Predictions of a model fitted to DFT for known or invented materials.

the GaAs1−xSbx (x = 0.375)–InxGa1−xAs (x = 0.3125) heterointerface, coherently strained to (001)-oriented InP was studied in ML-HSE06 + spin-orbit coupling (remark: this method failed a lab check), where its barrier height for electrons going from GaAs0.625Sb0.375 to In0.3125Ga0.6875As equals -0.32 eV.
the InxGa1−xP (x = 0.875)–GaAs heterointerface, coherently strained to (110)-oriented GaAs was studied in ML-HSE06 + spin-orbit coupling (remark: this method failed a lab check), where its barrier height for electrons going from In0.875Ga0.125P to GaAs equals 0.07 eV.
the Si1−xGex (x = 0.875)–Al0.5625Ga0.4375As0.75P0.25 heterointerface, coherently strained to (001)-oriented Ge was studied in ML-HSE06 + spin-orbit coupling (remark: this method failed a lab check), where its barrier height for electrons going from Si0.125Ge0.875 to Al0.5625Ga0.4375As0.75P0.25 equals 0.06 eV.
Al0.0625Ga0.9375As0.1875Sb0.8125/Al0.0625Ga0.9375Sb on InAs(001) was studied in ML-HSE06 + spin-orbit coupling (remark: this method failed a lab check), where its barrier height for electrons going from Al0.0625Ga0.9375As0.1875Sb0.8125 to Al0.0625Ga0.9375Sb equals 0.21 eV.
Si/Si0.875Ge0.125 on AlP(001) was studied in ML-HSE06 + spin-orbit coupling (remark: this method failed a lab check), where its barrier height for electrons going from Si to Si0.875Ge0.125 equals 0.10 eV.
the Si1−xGex (x = 0.46875)–Ge heterointerface, coherently strained to (001)-oriented Si0.75Ge0.25 was studied in ML-HSE06 + spin-orbit coupling (remark: this method failed a lab check), where its barrier height for electrons going from Si0.53125Ge0.46875 to Ge equals 0.22 eV.
Within ML-HSE06 + spin-orbit coupling, the In0.25Ga0.75As0.6875Sb0.3125–InP heterointerface, coherently strained to (001)-oriented AlAs0.75P0.25 (remark: this method failed a lab check) is found to have a barrier height for electrons going from In0.25Ga0.75As0.6875Sb0.3125 to InP of -0.05 eV.
the In0.8125Al0.1875As0.8125Sb0.1875–InxGa1−xSb (x = 0.0625) heterointerface, coherently strained to (001)-oriented InAs0.375P0.625 was studied in ML-HSE06 + spin-orbit coupling (remark: this method failed a lab check), where its barrier height for electrons going from In0.8125Al0.1875As0.8125Sb0.1875 to In0.0625Ga0.9375Sb equals 0.69 eV.
GaAs/AlAs0.8125Sb0.1875 on InP(110) was studied in ML-HSE06 + spin-orbit coupling (remark: this method failed a lab check), where its barrier height for electrons going from GaAs to AlAs0.8125Sb0.1875 equals 0.72 eV.
Within ML-HSE06 + spin-orbit coupling, the AlN–InxAl1−xN (x = 0.3125) heterointerface, coherently strained to (0001)-oriented GaN (remark: this method failed a lab check) is found to have a barrier height for electrons going from AlN to In0.3125Al0.6875N of -1.54 eV.
Within ML-HSE06 + spin-orbit coupling, the AlxGa1−xN (x = 0.625)–In0.125Al0.125Ga0.75N heterointerface, coherently strained to (0001)-oriented Al0.6875Ga0.3125N (remark: this method failed a lab check) is found to have a barrier height for electrons going from Al0.625Ga0.375N to In0.125Al0.125Ga0.75N of -1.03 eV.
Ge0.875Sn0.125/AlAs0.8125P0.1875 on Si0.25Ge0.75(110) was studied in ML-HSE06 + spin-orbit coupling (remark: this method failed a lab check), where its barrier height for electrons going from Ge0.875Sn0.125 to AlAs0.8125P0.1875 equals 0.13 eV.